Neural-network predictions for known or invented materials:

With ML-r2SCAN+rVV10, we obtain for the RhTe$_{2}$–MoS$_{2}$ monolayer interface an unrelaxed work of separation W$_{sep}$ of 0.31 J m-2.

With ML-r2SCAN+rVV10, quasi-harmonic to first order, we obtain for tetragonal AuIn$_{2}$PS$_{2}$ [P4mm] a r²SCAN orientation-averaged coefficient of linear thermal expansion at room temperature of 5.8 ppm/°C.

With ML-DFT (r2SCAN), we obtain for HfWO5 [C2/c] a clamped-ion permittivity ε$_{∞}$ computed with the r2SCAN functional of 3.82.

With ML-r2SCAN with HSE06 band edges, we obtain for substitutional Cl on the O site (ClO) in monoclinic Lu$_{2}$Ti$_{4}$O$_{11}$ [C2/c] (at the allowed chemical potentials that minimize its formation energy) (remark: further charges may be stable) a defect formation energy at mid-gap of 0.50 eV.